Machine-learning estimates, not calculations

film of zinc-blende AgI(110) on orthorhombic RbO(011); ML-estimated r2SCAN+rVV10; separation work 0.3 J/m2
RuAl(110)/rock salt-type TaN(110); ML-estimated r2SCAN+rVV10 (remark: this method has passed no lab check, and failed one on pairs that react); ideal work of separation (W_sep) 4.2 J/m2
Pnma Ni2Ge(001) on Pnma GdAlO3(100); ML-estimated r2SCAN+rVV10 (remark: this method failed a lab check: work of separation); separation work 2 J/m2
film of cubic Mo3Si(100) on tetragonal CuBSe2(110); ML-estimated r2SCAN+rVV10 (remark: this method failed a lab check: work of separation); separation work 2.1 J/m2
Re(0001)/ReB2(11−20); ML-estimated r2SCAN+rVV10 (remark: this method has passed no lab check, and failed one on pairs that react); ideal work of separation (W_sep) 5.5 J/m2
film of rhombohedral InF3(0001) on SiO2(101) [I-42d]; ML-estimated r2SCAN+rVV10; separation work 1.9 J/m2
Hf(0001) on HfGeO4(112) (scheelite structure); ML-estimated r2SCAN+rVV10 (remark: this method failed a lab check: a work of adhesion's change between two substrates); ideal work of separation (W_sep) 3.4 J/m2
film of face-centered cubic Au(100) on ζ-Fe2N-type W2C(111); ML-estimated r2SCAN+rVV10; separation work 3.4 J/m2
film of cubic CsCl(110) on tetragonal La2O2Te(103); ML-estimated r2SCAN+rVV10; separation work 0.4 J/m2
film of face-centered cubic Ni(111) on tetragonal CoGa3(111); ML-estimated r2SCAN+rVV10; separation work 3.3 J/m2
Co(0001)/Ti2N(101); ML-estimated r2SCAN+rVV10 (remark: this method has passed no lab check, and failed one on pairs that react); ideal work of separation (W_sep) 3.3 J/m2
film of hexagonal LaZn5(11-21) on monoclinic MoO2(010); ML-estimated r2SCAN+rVV10; separation work 1.7 J/m2